ML estimates for materials that may not exist (not first-principles results).

With ML-r²SCAN+rVV10, we obtain for amorphous germanium-antimony-selenium (21 at.% Ge, 48 at.% Sb and 31 at.% Se) (remark: a learned potential made the glass) a ρ of 5.51 g/cm3.
With ML-r²SCAN+rVV10, we obtain for Ge(111) on an YScO3(110) substrate (remark: this method failed a lab check) a W_sep of 1.34 J/m2.
Calculations on amorphous germanium-arsenic-selenium (30 at.% Ge, 27 at.% As and 43 at.% Se) with ML-r²SCAN+rVV10 (remark: a learned potential made the glass) yield an E_form of -0.08 eV/atom.
With ML-r2SCAN meta-GGA, we obtain for NaGa3Ge in P4/mmm (remark: without LO-TO splitting) a highest phonon wavenumber at q = 0 (without LO–TO splitting) of 249 1/cm.